Surrogate-model predictions

I-42m Zr3GeO8(101) on P63mc GaN(11-20) by surrogate r2SCAN+rVV10 -> separation work 1.6 J m⁻²
chalcopyrite-type ZnSnSb2(110) on a cubic TiPtSn(110) substrate by surrogate r2SCAN+rVV10 -> separation work 2.2 J m⁻²
Ag(111) deposited on ScB2(10−11) by surrogate r2SCAN+rVV10 (remark: this method has passed no lab check, and failed one on pairs that react) -> ideal work of separation (W_sep) 2 J m⁻²
tetragonal MnIr(112) on an orthorhombic Sr2Ge(100) substrate by surrogate r2SCAN+rVV10 (remark: this method failed a lab check: work of separation) -> separation work 2.1 J m⁻²
Pt3Sn(111) deposited on SrO(110) by surrogate r2SCAN+rVV10 (remark: this method failed a lab check: a work of adhesion's change between two substrates) -> ideal work of separation (W_sep) 1.6 J m⁻²
cubic LaB6(111) on a tetragonal YPO4(110) substrate by surrogate r2SCAN+rVV10 (remark: this method failed a lab check: work of separation) -> separation work 0.9 J m⁻²
tetragonal Zr2Ni(110) on a hexagonal FeSn(10-10) substrate by surrogate r2SCAN+rVV10 -> separation work 3.5 J m⁻²
Fd-3m LiGa(100) on Pnnm RuSb2(010) by surrogate r2SCAN+rVV10 (remark: this method failed a lab check: work of separation) -> separation work 1.5 J m⁻²
monoclinic Ta6S(001) on a face-centered cubic Ag(111) substrate by surrogate r2SCAN+rVV10 -> separation work 2.9 J m⁻²
cubic TiN(100) on a NiAs-type RhTe(10-10) substrate by surrogate r2SCAN+rVV10 -> separation work 0.8 J m⁻²
I-42d AgAlTe2(103) on F-43m CdSe(110) by surrogate r2SCAN+rVV10 -> separation work 0.4 J m⁻²
trigonal Ti6O(0001) on a β-Mg2Si(111) substrate by surrogate r2SCAN+rVV10 (remark: this method failed a lab check: work of separation) -> separation work 2.1 J m⁻²